Machine-learning estimates for materials that may not exist (not first-principles results).

[an ML model of a learned potential] amorphous 75SiO2·16SrO·9TiO2: density (d) = 2.7 g/cm3
[an ML model of a learned potential] amorphous As19Te21Sb8Se52: density (d) = 4.8 g/cm3
[an ML model of a learned potential] amorphous Mg18Ge12Te58Se12: density (d) = 4.9 g/cm3
[an ML model of a learned potential] amorphous Ge35Se65: density (d) = 4.1 g/cm3
[an ML model of a learned potential] amorphous 36.8SrO·14.9Sc2O3·28.7SiO2·19.5TiO2: density (d) = 3.7 g/cm3
[an ML model of a learned potential] amorphous Si0.77Sc0.15Al0.08O1.063N0.548: density (d) = 2.8 g/cm3
[an ML model of a learned potential] amorphous Si14As29Te57: density (d) = 4.9 g/cm3
[an ML model of a learned potential] amorphous Si56Al23O21 oxide: density (d) = 2.4 g/cm3